{"compound": "RbEuAsSe₃", "space_group": "P2₁/c, no. 14", "method": "ML-r2SCAN+rVV10", "maximum on-site magnetic moment [μB]": 6.8}
{"compound": "La₂NIn", "space_group": "P4/mmm, no. 123", "method": "ML-r²SCAN", "daylight transmittance of a 10 nm film [%]": 32.7}